Estimates for ideal, clean interfaces

Task: estimate the ML-r2SCAN+rVV10 result for CaCu5-type ThIr5(10-10)/tetragonal MnIr(101).
Answer: work per unit area to separate the interface into two free surfaces 4.67 J/m^2

Q: What does ML-r2SCAN+rVV10 give for CuPd(110) on B-ended ScB2(11−21) (aluminium diboride structure) (remark: this method has passed no lab check, and failed one on pairs that react)?
A: The reversible work per unit area to separate the interface into two free surfaces is 4 J/m^2.

Task: estimate the ML-r2SCAN+rVV10 result for B20 PdGa(110)/cubic ZnSe(110) (remark: this method failed a lab check: work of separation).
Answer: work per unit area to separate the interface into two free surfaces 0.94 J/m^2

Q: What does ML-r2SCAN+rVV10 give for Pm-3m SrTl(110) on Fd-3m LaNi2(100)?
A: The work per unit area to separate the interface into two free surfaces is 1.72 J/m^2.

Task: estimate the ML-r2SCAN+rVV10 result for hexagonal SrCuAs(11-20)/trigonal MgI2(0001).
Answer: work per unit area to separate the interface into two free surfaces 0.29 J/m^2

Task: estimate the ML-r2SCAN+rVV10 result for Sc(0001) on TaB(101) (CrB structure) (remark: this method has passed no lab check, and failed one on pairs that react).
Answer: reversible work per unit area to separate the interface into two free surfaces 3.69 J/m^2

Q: What does ML-r2SCAN+rVV10 give for rhombohedral Ni3S2(10-11)/cubic TiRu(110)?
A: The work per unit area to separate the interface into two free surfaces is 3.02 J/m^2.

Task: estimate the ML-r2SCAN+rVV10 result for fcc Pt(111)/orthorhombic Sr2SnS4(010) (remark: this method failed a lab check: work of separation).
Answer: work per unit area to separate the interface into two free surfaces 1.12 J/m^2

Task: estimate the ML-r2SCAN+rVV10 result for tetragonal Hf2Ge(211)/fcc Cu(111).
Answer: work per unit area to separate the interface into two free surfaces 3.25 J/m^2

Task: estimate the ML-r2SCAN+rVV10 result for perovskite LaLuO3(100)/tetragonal KN3(112).
Answer: work per unit area to separate the interface into two free surfaces 0.86 J/m^2

Task: estimate the ML-r2SCAN+rVV10 result for hexagonal NiAs(10-11)/cubic RbBr(100) (remark: this method failed a lab check: work of separation).
Answer: work per unit area to separate the interface into two free surfaces 0.47 J/m^2

Task: estimate the ML-r2SCAN+rVV10 result for Cu(001) on Si3N4(0001) (α-silicon nitride structure) (remark: this method failed its lab check).
Answer: reversible work per unit area to separate the interface into two free surfaces 1.93 J/m^2